1. film of Er(10-11) on AlP(100): ML-r²SCAN+rVV10 with HSE06 band edges (remark: this method failed a lab check; 4f levels left out) n-type Schottky barrier 0.59 eV
2. ordered MoSe0.5S1.5 [No. 156], Nb at the Mo position: ML-r²SCAN+rVV10 with HSE06 band edges (remark: further charges may be stable) (0/−) level relative to the valence band maximum 0.07 eV
3. CdCa2B6O12 [No. 167]: ML-HSE06 high-frequency dielectric constant ε∞ 2.64
4. Pd2HfO6 [No. 136]: ML-r²SCAN+rVV10 formation energy from the elements -1.57 eV atom⁻¹
5. HfAg3 [Pmmn], (001) surface: ML-r2SCAN E_vac − EF 4.31 eV
6. Pd7MnSb2 [No. 139]: ML-r²SCAN, quasi-harmonic to first order mean linear thermal expansion coefficient at 300 K from r2SCAN 12.8 ppm/K
7. In2MgTe4 [No. 82]: ML-r²SCAN+rVV10 isotropic average of the lattice thermal conductivity tensor at 300 K without isotopic disorder (phonon Boltzmann equation, r2SCAN meta-GGA) 3.09 W/(m K)
8. Nb3Pt/InAlP2(110): ML-r2SCAN interfacial energy 0.60 J m-2
9. HfLuBa2HO5 [No. 26]: ML-r2SCAN formation energy from the elements -3.15 eV atom⁻¹
10. Si0.875Ge0.125/Si0.96875Sn0.03125 on Ge(001): ML-HSE06 with spin–orbit coupling (remark: this method failed a lab check) hole barrier from the first layer into the second layer 0.02 eV
11. ordered Cs0.5K0.5O [No. 14]: ML-r2SCAN formation energy from the elements -1.15 eV atom⁻¹
12. monolayer TiS3 on NbN(100): ML-r²SCAN+rVV10 work per unit area to rigidly separate the interface 2.42 J m-2
13. Ga9Be4Sc3Mg2O24 [No. 148], Sc self-interstitial: ML-HSE06 (remark: further charges may be stable) (+/0) level relative to the valence band maximum 5.76 eV
14. Mo3InMgLiO12 [No. 2]: ML-r2SCAN static relative permittivity 8.7
15. amorphous Y54Sc46 oxide: ML-r²SCAN+rVV10 (remark: a learned potential made the glass) modulus of elasticity 123 GPa
16. Zn3Y3Ge2 [No. 63]: ML-PBEsol electron-phonon resistivity at 300 K 66 uOhm cm